Estimates for ideal, clean interfaces

Compound, Theory, Remark, Ideal work of separation [J/m2]
Ca (100) grown on InN (10-10), surrogate r2SCAN+rVV10, this method failed a lab check: work of separation, 2.09